Properties predicted by machine learning for possibly hypothetical materials (not first-principles results).

Compound & Functional & Remark & Young's modulus [GPa] \\
\hline
Si$_{0.33}$H$_{0.24}$C$_{0.23}$N$_{0.2}$ glass (2.561 g/cc) & ML-r2SCAN+rVV10 & a learned potential made the glass & 204 \\
Si$_{0.5}$Zr$_{0.19}$Al$_{0.16}$Mg$_{0.15}$O$_{x}$N$_{y}$ glass (N/(N+O) = 0.63) & ML-r2SCAN+rVV10 & a learned potential made the glass & 168 \\